Calculated results with some random noise added

formula  space group  system  theory  remark  result
polar orthorhombic HfO2  Pca21  complex of Ti at a Hf site and a V_Hf vacancy  approximate HSE06  Ti_Hf–v_Hf(+2) can rearrange into a lower defect; the host may rearrange around Ti_Hf–v_Hf(+2); Ti_Hf–v_Hf can rearrange into a lower defect; the host may rearrange around Ti_Hf(+2); v_Hf(0) can rearrange into a lower defect; the host may rearrange around v_Hf(0); v_Hf can rearrange into a lower defect  binding energy (positive if they attract) (Ti_Hf(+2) + v_Hf(0) → Ti_Hf–v_Hf(+2)) 0.69 eV
4H-SiC  -  P replacing a C atom paired with S replacing a C atom  approximate HSE06  -  binding energy in the neutral charge state -0.14 eV
m-ZrO2  -  O vacancy paired with one Cl atom in place of a host O atom at nearest-neighbour distance  approximate HSE06  Cl_O–v_O(+5) may not be converged; the host may rearrange around Cl_O(+3)  pair binding energy for a Fermi level at the host's own trapped hole's level -0.44 eV
wurtzite AlN  -  1NN complex of the N_i defect with an interstitial N atom  approximate HSE06  -  energy released by the reaction N_i(-1) + N_i(-1) → N_i–N_i(-2) 0.18 eV